Estimates for ideal, clean interfaces

We ran surrogate r2SCAN+rVV10 on W(110) (Im-3m)/La2Si2O7(011) (P21/c) (remark: this method failed a lab check: work of separation) and found that its work of separation W_sep is 0.97 J/m².